# Output of a DFT surrogate for real and hypothetical materials (not simulated directly)

* CaPdF6(01-12) [R-3]/Pb2OClF(001) [Cmme] heterojunction: ML-r2SCAN+rVV10 with HSE06 band edges valence band offset of the film with respect to the substrate -2.81 eV
* BaLa2O6Ru (P21/c), point defect Ru_La: ML-DFT-HSE06 (remark: further charges may be stable) (0/1−) charge transition level above the VBM 1.24 eV
* melt-quenched amorphous Hf32.8Ta4.9O31.1N31.1: ML-DFT-r2SCAN (remark: a learned potential made the glass) dielectric constant κ (static) 25.5
* Cu4Rh3Zn (I4/mmm): ML-DFT-r2SCAN predicted energy gap 0.00 eV
* amorphous Al48Si33Hf19 oxide: ML-r2SCAN+rVV10 (remark: a learned potential made the glass) modulus of elasticity in tension 113 GPa
* BeC2MgSi (P3m1): ML-DFT-r2SCAN modulus of rigidity (G) 146 GPa
* YNi2Zn (P63/mmc): ML-DFT-r2SCAN formation energy from the elements -0.39 eV per atom
* melt-quenched amorphous Nb26.3Ga2.1La1.2O70.5: ML-r2SCAN+rVV10 (remark: a learned potential made the glass) mass density (ρ) 4.29 g/cm3
* B40C31Mg9 (P1): ML-DFT-r2SCAN electronic part of the relative permittivity at the r²SCAN level 8.1
* O4Sr2Zr (I4/mmm), (1 1 0) facet, from the bulk band edges: ML-DFT-HSE06 ionization energy 6.44 eV
* Ca6Hf4Zn (Cmmm): ML-DFT-r2SCAN electron-phonon resistivity at 300 K 89 μΩ-cm
* Mo5Si3(110) [I4/mcm] on ZrS3(001) [P21/m]: ML-r2SCAN+rVV10 with HSE06 band edges (remark: this method failed a lab check) electron injection barrier 0.14 eV
* RhS12Ti6 (C2/m): ML-r2SCAN+D4 modulus of rigidity (G) 43.8 GPa
* C19H16Fe4O (Cc): ML-r2SCAN+rVV10 hole effective mass 28.7 m0
* Co3Cu3O8 (R-3m): ML-DFT-r2SCAN ω_p 1.27 eV
* PtSe2Th (P3m1), (0001) facet: ML-r2SCAN+rVV10 work function φ 5.57 eV
* Ba3GeO (Pnma): ML-r2SCAN+rVV10 CBM effective mass 0.37 m0
* MnO9S3Sr2 (P-1): ML-DFT-HSE06 high-frequency dielectric constant ε_∞ 2.78
* CdS(110) [F-43m]/W5Si3(101) [I4/mcm] interface, fit 2: ML-r2SCAN+rVV10 (remark: this method failed a lab check) work of interfacial separation 1.96 J/m2
* CaxPb1−xTiO3 (x = 0.5)/PbTiO3 heterostructure on a (001) KTaO3 substrate: an ML model of a dielectric-dependent hybrid + spin-orbit coupling (remark: this method failed a lab check) conduction band offset of the second layer with respect to the first layer -0.09 eV
* InxGa1−xAs (x = 0.125)/Ge heterostructure on a (001) GaAs substrate: ML-HSE06 + spin-orbit coupling (remark: this method failed a lab check) conduction band offset of the second layer with respect to the first layer 0.14 eV
* Ga2BAs3O12 (P63/m), (0001) surface: ML-DFT-r2SCAN ionization energy 7.40 eV
* FeNb2O7 (P-1): ML-r2SCAN+U compression modulus 136 GPa
* C6H9N3O5S (Cmc21): ML-DFT-HSE06 predicted energy gap 5.04 eV
* AlxGa1−xN (x = 0.25)/In0.125Al0.75Ga0.125N heterostructure on a (0001) AlN substrate: ML-HSE06 + spin-orbit coupling (remark: this method failed a lab check) conduction band offset of the second layer with respect to the first layer 0.11 eV
* AuGa2 on ZnO(10-10): ML-DFT-r2SCAN energy per unit interface area 0.67 J/m2
* BiLaO6Pb (P312): ML-r2SCANh high-frequency dielectric constant ε_∞ 4.43
* Ag2MgSiSe4 (I-42m), Mg on Ag's site: ML-r2SCAN+rVV10 with HSE06 band edges (remark: further charges may be stable) (1+/0) charge transition level above the VBM 1.78 eV
* P2Se6Si2 (P21/c): ML-r2SCAN+rVV10 (remark: without LO-TO splitting) ω_max(Γ) 573 cm-1
* Y2NiGa4Sn2 (I4/mmm): ML-DFT-r2SCAN ω_p 4.61 eV
* Ba4CoNbO8 (Cmmm), (0 1 0) facet, from the bulk band edges: ML-DFT-r2SCAN ionization energy 2.96 eV
* La4MgTe8Y3 (R-3m): ML-r2SCAN+rVV10 formation energy from the elements -1.61 eV per atom